WRu2Pt [P4/mmm], W migration by the vacancy mechanism, path: the easiest
functional: ML-r2SCAN on a learned potential's paths
barrier height for migration: 2.84 eV

Ag2B2SeS3 [#5], Ag diffusion via vacancies, ion charge: 1, path: the easiest
functional: ML-r2SCAN on a learned potential's paths
barrier height for migration: 0.26 eV

CaYAgTe2Se [#63], Ag_i migration, ion charge: 1, path: the easiest
functional: ML-HSE06 on a learned potential's paths
barrier height for migration: 0.36 eV

Au2InGaO6 [#15], In diffusion via vacancies, ion charge: 3, path: the easiest
functional: ML-r2SCAN on a learned potential's paths
barrier height for migration: 2.18 eV

AuSnSbTe3 [P21/m], Sb migration by the vacancy mechanism, charge: 2, path: the easiest
functional: ML-HSE06 on a learned potential's paths
barrier height for migration: 1.25 eV

Bi2O2S [#139], Bi diffusion via vacancies, ion charge: 3, path: the easiest
functional: ML-r2SCAN on a learned potential's paths
barrier height for migration: 2.19 eV

inverse spinel Zn2SnO4 [#95], Zn_i migration, ion charge: 2, path: the easiest
functional: ML-HSE06 on a learned potential's paths
barrier height for migration: 0.36 eV

GaAlP2 [I-42d], Al migration by the interstitial mechanism, charge: 3, path: the easiest
functional: ML-HSE06 on a learned potential's paths
barrier height for migration: 1.27 eV

Cd3ZnS4 [#121], S_i migration, path: the easiest
functional: ML-r2SCAN on a learned potential's paths
barrier height for migration: 0.52 eV

AcSnRuO6 [#163], O diffusion via vacancies, ion charge: -2, path: the easiest
functional: ML-r2SCAN on a learned potential's paths
barrier height for migration: 1.05 eV

Pd3N [#221], Pd diffusion via vacancies, ion charge: 1, path: the easiest
functional: ML-r2SCAN on a learned potential's paths
barrier height for migration: 0.87 eV

MnAsO4·H2O [#15], Mn diffusion via vacancies, ion charge: 2, path: the easiest
functional: ML-r2SCAN+U on a learned potential's paths
barrier height for migration: 1.85 eV

MoAuGe3 [#65], Ge_i migration, path: the easiest
functional: ML-r2SCAN on a learned potential's paths
barrier height for migration: 0.38 eV

Ti2BiN [#194], N_i migration, path: the easiest
functional: ML-r2SCAN on a learned potential's paths
barrier height for migration: 0.96 eV

K4CrO4 [#2], Cr diffusion via vacancies, ion charge: 2, path: the easiest
functional: ML-r2SCAN on a learned potential's paths
barrier height for migration: 2.06 eV

CaAl2Se4 [#227], Ca_i migration, ion charge: 2, path: the easiest
functional: ML-r2SCAN on a learned potential's paths
barrier height for migration: 0.43 eV

ScYSb [#216], Sc_i migration, path: the easiest
functional: ML-HSE06 on a learned potential's paths
barrier height for migration: 0.62 eV

Cu3Ga [P63/mmc], Cu migration by the vacancy mechanism, path: the easiest
functional: ML-r2SCAN on a learned potential's paths
barrier height for migration: 0.69 eV

Cs3SiSe3 [#12], Si_i migration, ion charge: 1, path: the easiest
functional: ML-r2SCAN on a learned potential's paths
barrier height for migration: 0.61 eV

In2WO6 [#41], O diffusion via vacancies, ion charge: -2, path: the easiest
functional: ML-r2SCAN on a learned potential's paths
barrier height for migration: 0.84 eV

Ga4SbP3 [#155], P_i migration, path: the easiest
functional: ML-HSE06 on a learned potential's paths
barrier height for migration: 0.78 eV

RaTiO3 [P4mm], Ra migration by the vacancy mechanism, charge: 2, path: the easiest
functional: ML-r2SCAN on a learned potential's paths
barrier height for migration: 4.14 eV

C6H12ClNO3 [#4], N_i migration, ion charge: 2, path: the easiest
functional: ML-HSE06 on a learned potential's paths
barrier height for migration: 0.66 eV

Cs9K3Hg8Bi4O24 [#9], O diffusion via vacancies, ion charge: -2, path: the easiest
functional: ML-HSE06 on a learned potential's paths
barrier height for migration: 0.81 eV

Zn(OH)2·H2O [#159], H_i migration, ion charge: 2, path: the easiest
functional: ML-r2SCAN on a learned potential's paths
barrier height for migration: 0.33 eV

Sr7PbO8 [#26], Sr diffusion via vacancies, ion charge: 2, path: the easiest
functional: ML-r2SCAN+rVV10 on a learned potential's paths
barrier height for migration: 1.48 eV

Hf6O5 [#151], Hf diffusion via vacancies, path: the easiest
functional: ML-r2SCAN on a learned potential's paths
barrier height for migration: 2.78 eV

Cu3GaC2 [#194], Cu diffusion via vacancies, path: the easiest
functional: ML-r2SCAN on a learned potential's paths
barrier height for migration: 0.72 eV

Cu2HgSnS4 [I-42m], Cu migration by the vacancy mechanism, charge: 1, path: the easiest
functional: ML-HSE06 on a learned potential's paths
barrier height for migration: 1.08 eV

SrV2O6 [C2/m], Sr migration by the vacancy mechanism, charge: 2, path: the easiest
functional: ML-r2SCAN on a learned potential's paths
barrier height for migration: 1.29 eV

CdNi3Te4F24 [R-3], F migration by the vacancy mechanism, charge: -1, path: the easiest
functional: ML-r2SCAN on a learned potential's paths
barrier height for migration: 0.41 eV

Ga3O3(AsO4) [#160], Ga diffusion via vacancies, ion charge: 3, path: the easiest
functional: ML-HSE06 on a learned potential's paths
barrier height for migration: 0.96 eV